Estimates, from a fitted model

Each compound, then its ML-estimated energy gap [eV]
Li2NiI4: 1.94
Sr1.65La0.35FeSbO6: 2.18
Sr(NiN)2: 0.66
K6Cu(TeO5)2: 2.46
Al4Na5In3Si2S17: 3.45
CsK(TaSe4)2: 1.57
ScMnP0.6As0.4O: 0.74
RbMgPS4: 3.61
Ba2CaTe3: 3.21
CsSc(SO3)2: 5.46
YTm4TlTe2S6: 1.82
Bi0.97Y0.03CoO3: 1.73
YCuHgGeS4: 1.99
Si12S: 1.11
K2In2.9Al0.1AgS6: 2.30
LiGaCl4 (lithium tetrachlorogallate): 6.05
Fm-3m Cs2KBiBr1.8Cl4.2: 3.03
Hf0.98Ti0.02Se2: 1.10
Aea2 K2Hg3(SnO4)2: 2.65
Pb2.9Sn0.1CO5: 3.09
RbFeHgSe3: 1.21
Sr2B4H2O9: 6.35
RbAl5Zn4Te12: 2.29
ZnGeW3N6: 1.34